This document contains no calculations or measurements, only machine-learned estimates of what each named method would give. Some random noise has been added.

For a single Cl interstitial at the interface that Si(001) forms with amorphous Zr0.9Y0.1O1.95 (remark: an idealized interface; a learned potential made the glass), the interface segregation energy (lowest-energy interface site minus semiconductor bulk site) expected from ML-estimated r2SCAN is about -2.37 eV.
ML-estimated r2SCAN+rVV10 | an overlayer of Sb(0001) on β-gallia-type Al2O3(100) with Cl at a coverage of 1/3 ML at the buried interface (remark: this method failed a lab check: a work of adhesion's change between two substrates) | relaxed work of separation | 0.41 J/m²
For Bi(0001) deposited over 4.1 Si atoms per square nanometre on BiOCl(001) (matlockite structure) (remark: not checked against measurements), the ML-estimated r2SCAN relaxed separation work is about 0.18 J/m2.
Checked the ML-estimated HSE06 neutral-pair binding energy (positive when the pair is more stable than its separate neutral parts) for substitutional Cu on the Ge site with the Br_Ge substitutional defect as its nearest neighbour in germanium and got 1.76 eV.
The table lists the ML-estimated HSE06 neutral-state binding energy for the first-neighbour pair formed by the Sc_i defect and N on the O sublattice in rhombohedral LaAlO3 as 4.7 eV.
For an interface holding O at a coverage of 0.22 ML between Ag(001) and Ga2O3(100) (β-gallia structure) (remark: not checked against measurements), the ML-estimated r2SCAN work of adhesion (energy per area to part the interface into relaxed surfaces, leaving the impurity where the energy is lower) is 0.4 J/m².
Method: ML-estimated HSE06; property: binding energy (energy released when two neutral defects form a neutral pair); structure: the nearest-neighbour pair of a single W atom replacing Hf and the Mo_i defect in monoclinic HfO2; value: 4.2 eV.
The value we adopt for the ML-estimated HSE06 binding energy (cost of moving the two defects far apart, all species neutral) of an extra W atom between lattice sites immediately neighbouring the O monovacancy in quartz-type GeO2 is about 1.96 eV.
In the case of Sr substituting for Hf and the Ta interstitial on neighbouring sites in monoclinic HfO2, the pair stabilization energy (energy saved by combining two neutral defects into a neutral complex) from ML-estimated HSE06 is 6.2 eV.
ML-estimated HSE06 puts the neutral-pair binding energy for one O atom in an interstitial position and a single Ag interstitial on neighbouring sites in bulk 2H-WSe2 at -0.1 eV.
